# Neural-network predictions for known or invented materials (not first-principles results)

[ML-r²SCAN+rVV10] glassy Mo–B–H (54 at.% Mo, 19 at.% B and 27 at.% H, 2.284 g/cm3) (remark: a learned potential made the glass): formation energy = 0.15 eV/atom
[ML-r²SCAN+rVV10] glassy ZrNbAlMgOx (Zr:Nb:Al:Mg = 48:30:12:10) (remark: a learned potential made the glass): formation energy = -3.28 eV/atom
[ML-r²SCAN+rVV10] glassy InGaZrOx (In:Ga:Zr = 48:35:17) (remark: a learned potential made the glass): formation energy = -2.20 eV/atom
[ML-r²SCAN+rVV10] glassy In–S (5 at.% In and 95 at.% S) (remark: a learned potential made the glass): formation energy = 0.01 eV/atom
[ML-r²SCAN+rVV10] amorphous Si92La8 oxynitride with 20% N (remark: a learned potential made the glass): formation energy = -2.58 eV/atom
[ML-r²SCAN+rVV10] glassy AlGaBaOx (Al:Ga:Ba = 58:22:20) (remark: a learned potential made the glass): formation energy = -2.97 eV/atom
[ML-r²SCAN+rVV10] glassy Al–As–Sb–Se (8 at.% Al, 30 at.% As, 33 at.% Sb and 29 at.% Se) (remark: a learned potential made the glass): formation energy = -0.12 eV/atom
[ML-r²SCAN+rVV10] amorphous Zr35Se65 (remark: a learned potential made the glass): formation energy = -1.33 eV/atom
[ML-r²SCAN+rVV10] glassy BiTeGaOx (Bi:Te:Ga = 47:37:16) (remark: a learned potential made the glass): formation energy = -1.35 eV/atom
[ML-r²SCAN] amorphous Fe57B19Co21Ta3 (remark: a learned potential made the glass): formation energy = 0.02 eV/atom
[ML-r²SCAN+rVV10] glassy Si-Zr-Al-O-N (cation ratio Si:Zr:Al = 62:24:14, N/(N+O) = 0.65) (remark: a learned potential made the glass): formation energy = -1.87 eV/atom
[ML-r²SCAN+rVV10] amorphous Bi82La18 oxide (remark: a learned potential made the glass): formation energy = -1.71 eV/atom